Values estimated by a neural network for possibly hypothetical materials (not simulated directly):

## W3Ir (P2/m)
ML-PBEsol + spin-orbit coupling results
resistivity at 300 K: 20.0 μΩ cm